Estimates, from a fitted model

Hi all, just a reminder that the ML-estimated atomic volume of NaH₂SeNO₃ is 12.28 Å³.

NbAl₀.₈Cu₁.₂ (RT): ML-estimated formation enthalpy = -0.20 eV/atom

So the ML-estimated bandgap of Sn₀.₅Pt₀.₅O₂ is 2.11 electron volts.

One useful number: HgNaC₃S₃N₃ has an ML-estimated band gap of 2.28 electron volts.